LaSc2AuO [P4/mmm, No. 123] was studied in ML-DFT (r2SCAN), where its enthalpy of formation equals -1.60 eV per atom.
Within ML-hybrid DFT (HSE06), RbSr2OsO5 [Immm, No. 71] is found to have an enthalpy of formation of -2.03 eV per atom.
Within ML-HSE06+D3, Au2MgSnTe4 [I-42m, No. 121] is found to have an enthalpy of formation of -0.28 eV per atom.
Within ML-DFT-PBEsol, Cr3Pb [Pm-3m, No. 221] is found to have an enthalpy of formation of 0.26 eV per atom.
Within ML-DFT (r2SCAN), SnSc5O7F3 [Cmc21] is found to have an enthalpy of formation of -3.58 eV per atom.
K2Ba3F8 [P-3m1, No. 164] was studied in ML-r2SCAN+rVV10, where its enthalpy of formation equals -3.72 eV per atom.
Within ML-DFT (r2SCAN), KZr3Te2 [P4/mmm, No. 123] is found to have an enthalpy of formation of -0.74 eV per atom.
KRb8Tl3Br12 [P-1] was studied in ML-r2SCAN+rVV10, where its enthalpy of formation equals -1.71 eV per atom.